Estimated by a model fitted to DFT

polar orthorhombic HfO2, Mn_i-O_i pair by ML-predicted HSE06 (remark: shallow levels aren't counted) -> position of the +4/+3 level above the VBM 1.09 eV
monoclinic ZrO2 (space group P21/c), C_Zr-F_i complex by estimated HSE06 (remark: shallow levels aren't counted) -> CBM-referenced depth of ε(+1/0) 4.35 eV
HfZrO4 (space group Pc), In_Zr substitution next to an O atom at an interstitial site, an ordered alloy by ML-estimated HSE06 (remark: shallow levels aren't counted) -> ε(+1/-1) above the valence band maximum 1.21 eV
CaF2 (space group Fm-3m), migration of interstitial molybdenum, fluorite-type, charge +4 by estimated r2SCAN -> migration barrier 2.46 eV